Surrogate-model predictions

ML-predicted HSE gives the complex formed by a Ti-on-Hf substitution and a Na interstitial defect in monoclinic HfO<sub>2</sub> (remark: shallow levels aren't counted) a (2+/+) CTL above the VBM of 0.23 eV.

estimated HSE predicts that the complex formed by a Hf-on-Al substitution and a C interstitial defect in theta-Al<sub>2</sub>O<sub>3</sub> (remark: shallow levels aren't counted) has a (0/-) CTL above the VBM of 4.32 eV.